Machine-learning estimates.

formula, space group, functional, enthalpy of formation [eV per atom]
Cs7CuTa8O24, #99, ML-r2SCAN+U, -2.8
Ca7Ni13, #53, ML-r2SCAN meta-GGA, -0.1
Cu2Be2GeO5, #11, ML-r2SCAN+rVV10, -1.9
Ni3Rh2Au, #164, ML-r2SCAN meta-GGA, 0.1